- Be2GeSiAs4 (I-4), Fe on Be's site, in the growth that favours it most: ML-r²SCAN with HSE06 band edges (remark: further charges may be stable) defect formation energy at the valence band maximum (q = 0) 1.1 eV
- Sr2GeO4 (Pna21), N on O's site, in the growth that favours it most: ML-r²SCAN with HSE06 band edges (remark: further charges may be stable) defect formation energy at the valence band maximum (q = 0) 2.4 eV
- TlPtZrLi (F-43m, #216), silver-on-thallium substitution (AgTl), at the chemical potential limit most favorable to the defect: ML-r²SCAN+rVV10 with HSE06 band edges (remark: further charges may be stable) defect formation energy at the valence band maximum (q = 0) 0.9 eV
- HgCu2SiTe4 (I-42m, #121), lanthanum-on-mercury substitution (LaHg), at the chemical potential limit most favorable to the defect: ML-r²SCAN+rVV10 with HSE06 band edges (remark: further charges may be stable) defect formation energy at the valence band maximum (q = 0) 2.3 eV
- Zn3BeSe4 (I-42m), Zn on Se's site, in the growth that favours it most: ML-r²SCAN with HSE06 band edges (remark: further charges may be stable) defect formation energy at the valence band maximum (q = 0) 3.0 eV
- Sc4C2SeS (I-4, #82), antisite carbon on the sulfur sublattice (CS), at the chemical potential limit most favorable to the defect: ML-r²SCAN with HSE06 band edges (remark: further charges may be stable) defect formation energy at the valence band maximum (q = 0) 2.9 eV
- RbBO2 (I-42d), interstitial Rb, in the growth that favours it most: ML-r²SCAN with HSE06 band edges (remark: further charges may be stable) defect formation energy at the valence band maximum (q = 0) 7.1 eV
- V2O5 (Cc, #9), niobium-on-vanadium substitution (Nb_V), at the chemical potential limit most favorable to the defect: ML-r²SCAN with HSE06 band edges (remark: further charges may be stable) defect formation energy at the valence band maximum (q = 0) 1.0 eV
- Mg6GeO8 (Fm-3m, #225), nickel-on-magnesium substitution (NiMg), at the chemical potential limit most favorable to the defect: ML-r²SCAN with HSE06 band edges (remark: further charges may be stable) defect formation energy at the valence band maximum (q = 0) 0.4 eV
- LuScSe3 (C2/m), Zr on Sc's site, in the growth that favours it most: ML-r²SCAN+rVV10 with HSE06 band edges (remark: further charges may be stable) defect formation energy at the valence band maximum (q = 0) 0.2 eV
- YF3 (P6_3/m, #176), hafnium-on-yttrium substitution (HfY), at the chemical potential limit most favorable to the defect: ML-r²SCAN with HSE06 band edges (remark: further charges may be stable) defect formation energy at the valence band maximum (q = 0) 1.7 eV
- Tb2Si2O7 (P21/m), Pm on Tb's site, in the growth that favours it most: ML-r²SCAN with HSE06 band edges (remark: further charges may be stable) defect formation energy at the valence band maximum (q = 0) 0.1 eV
- CdGeAs2 (I-42d, #122), arsenic vacancy (VAs), at the chemical potential limit most favorable to the defect: ML-r²SCAN with HSE06 band edges (remark: further charges may be stable) defect formation energy at the valence band maximum (q = 0) 1.8 eV
- ZnHgMg2Se4 (I-42m, #121), cobalt-on-magnesium substitution (CoMg), at the chemical potential limit most favorable to the defect: ML-r²SCAN+rVV10 with HSE06 band edges (remark: further charges may be stable) defect formation energy at the valence band maximum (q = 0) 0.1 eV
- Ba2YC2O6F3 (Pbcn, #60), neodymium-on-yttrium substitution (NdY), at the chemical potential limit most favorable to the defect: ML-r²SCAN with HSE06 band edges (remark: further charges may be stable) defect formation energy at the valence band maximum (q = 0) 0.0 eV
- Ta7BiO19 (P-6c2, #188), tin-on-bismuth substitution (SnBi), at the chemical potential limit most favorable to the defect: ML-r²SCAN with HSE06 band edges (remark: further charges may be stable) defect formation energy at the valence band maximum (q = 0) 1.5 eV
- Ca2SiS4 (Pnma, #62), germanium-on-silicon substitution (GeSi), at the chemical potential limit most favorable to the defect: ML-r²SCAN with HSE06 band edges (remark: further charges may be stable) defect formation energy at the valence band maximum (q = 0) 0.0 eV
- ordered CdTe0.25Se0.75 (R3m, #160), chlorine-on-selenium substitution (ClSe), at the chemical potential limit most favorable to the defect: ML-r²SCAN+rVV10 with HSE06 band edges (remark: further charges may be stable) defect formation energy at the valence band maximum (q = 0) 0.7 eV
- InAsSe (Pm, #6), hydrogen interstitial defect (H_i), at the chemical potential limit most favorable to the defect: ML-r²SCAN+rVV10 with HSE06 band edges (remark: further charges may be stable) defect formation energy at the valence band maximum (q = 0) 1.7 eV
- ordered Ba0.5Ca0.5Te2 (P4/nbm, #125), selenium-on-tellurium substitution (SeTe), at the chemical potential limit most favorable to the defect: ML-r²SCAN+rVV10 with HSE06 band edges (remark: further charges may be stable) defect formation energy at the valence band maximum (q = 0) 0.3 eV
- ReMg2LiN4 (P2_1/m, #11), rhenium vacancy (VRe), at the chemical potential limit most favorable to the defect: ML-r²SCAN with HSE06 band edges (remark: further charges may be stable) defect formation energy at the valence band maximum (q = 0) 5.4 eV
- Cu4SiP8 (I41/a), Au on P's site, in the growth that favours it most: ML-r²SCAN with HSE06 band edges (remark: further charges may be stable) defect formation energy at the valence band maximum (q = 0) 1.6 eV
- InGePS (R3m), Ge vacancy, in the growth that favours it most: ML-r²SCAN with HSE06 band edges (remark: further charges may be stable) defect formation energy at the valence band maximum (q = 0) 2.0 eV
- Zn2HgSe3 (Cc, #9), zinc vacancy (VZn), at the chemical potential limit most favorable to the defect: ML-r²SCAN+rVV10 with HSE06 band edges (remark: further charges may be stable) defect formation energy at the valence band maximum (q = 0) 1.9 eV
- Sc2Ba3P4 (Pnnm, #58), antisite scandium on the phosphorus sublattice (ScP), at the chemical potential limit most favorable to the defect: ML-r²SCAN+rVV10 with HSE06 band edges (remark: further charges may be stable) defect formation energy at the valence band maximum (q = 0) 2.7 eV
- wurtzite-kesterite ZnCu2SiS4, antimony-on-silicon substitution (SbSi), at the chemical potential limit most favorable to the defect: ML-r²SCAN with HSE06 band edges (remark: further charges may be stable) defect formation energy at the valence band maximum (q = 0) 1.6 eV
- BaGaAlTe4 (P4/nbm), Mg on Al's site, in the growth that favours it most: ML-r²SCAN+rVV10 with HSE06 band edges (remark: further charges may be stable) defect formation energy at the valence band maximum (q = 0) 1.2 eV
- Heusler TiFe2Si, gallium-on-silicon substitution (GaSi), at the chemical potential limit most favorable to the defect: ML-r²SCAN with HSE06 band edges (remark: further charges may be stable) defect formation energy at the valence band maximum (q = 0) 0.9 eV
- BaGe2As2 (P4_2mc, #105), arsenic vacancy (VAs), at the chemical potential limit most favorable to the defect: ML-r²SCAN+rVV10 with HSE06 band edges (remark: further charges may be stable) defect formation energy at the valence band maximum (q = 0) 1.5 eV
- In2O(PO4) (P-1), N on O's site, in the growth that favours it most: ML-r²SCAN with HSE06 band edges (remark: further charges may be stable) defect formation energy at the valence band maximum (q = 0) 2.0 eV
- Ir2CaP2 (P3_221, #154), oxygen-on-phosphorus substitution (OP), at the chemical potential limit most favorable to the defect: ML-r²SCAN with HSE06 band edges (remark: further charges may be stable) defect formation energy at the valence band maximum (q = 0) 3.3 eV
- Cu2WO4 (P-1), interstitial H, in the growth that favours it most: ML-r²SCAN with HSE06 band edges (remark: further charges may be stable) defect formation energy at the valence band maximum (q = 0) 1.6 eV